Surrogate-model predictions

{"formula": "4H-SiC", "sg": "P63mc", "case": "single Zn atom replacing Si as a nearest neighbour of one As atom in place of a host Si atom", "xc": "estimated HSE06", "binding energy (positive if they attract) (As_Si(+1) + Zn_Si(-1) → As_Si–Zn_Si(0)) [eV]": 0.55}
{"formula": "Si2N2O", "sg": "Cmc21", "case": "nearest-neighbour pair of substitutional Cl on the N site and Al on the Si sublattice", "xc": "ML-HSE06", "pair binding energy at total charge -3 [eV]": -0.83}
{"formula": "zinc-blende GaSb", "case": "Cl interstitial next to a H_i interstitial", "xc": "ML-predicted HSE06", "binding energy (positive if they attract) (Cl_i(-1) + H_i(+1) → Cl_i–H_i(0)) [eV]": 0.78}
{"formula": "bixbyite In2O3", "case": "extra, interstitial H atom paired with a H atom at an interstitial site", "xc": "ML-HSE06", "binding energy when E_F lies at the host's own trapped hole's level [eV]": -0.28}
{"formula": "β-Ga2O3", "case": "Ag on the Ga sublattice as a nearest neighbour of C on the Ga sublattice", "xc": "ML-estimated HSE06", "binding energy (positive if they attract) (Ag_Ga(-2) + C_Ga(+1) → Ag_Ga–C_Ga(-1)) [eV]": 1.47}
{"formula": "CuAu-I ordered InGaAs2", "case": "Be_i defect adjacent to one Zn atom in place of a host Ga atom, an ordered alloy", "xc": "ML-estimated HSE06", "binding energy for E_F pinned at mid-gap [eV]": 0.87}
{"formula": "zinc-blende SiGe", "sg": "F-43m", "case": "As on Si's site next to O on Ge's site, an ordered alloy", "xc": "surrogate HSE06", "complex binding energy for total charge +1 [eV]": 1.13}
{"formula": "bulk hexagonal BN", "case": "1NN complex of a single Cu interstitial with an extra Mn atom between lattice sites", "xc": "ML-predicted HSE06", "E_B (neutral) [eV]": 2.08}
{"formula": "wurtzite GaN", "case": "first-neighbour pair formed by an interstitial Be atom and H at an interstitial site", "xc": "ML-HSE06", "equilibrium binding energy at mid-gap [eV]": -0.4}
{"formula": "monoclinic HfO2", "sg": "P21/c", "case": "Li on Hf's site next to N on O's site", "xc": "ML-HSE06", "fixed-charge binding energy for Li_Hf(-1) + N_O(+1) → Li_Hf–N_O(0) [eV]": 3.47}
{"formula": "wurtzite AlN", "case": "Si substituting for Al immediately neighbouring W at a site normally held by Al", "xc": "estimated HSE06", "binding energy for Si_Al(+1) + W_Al(+2) → Si_Al–W_Al(+3) [eV]": -0.98}
{"formula": "2H-MoS2", "case": "1NN complex of a vacancy on the S sublattice with Ca substituting for Mo", "xc": "ML-HSE06", "binding energy associated with Ca_Mo(-2) + v_S(0) → Ca_Mo–v_S(-2) [eV]": 0.68}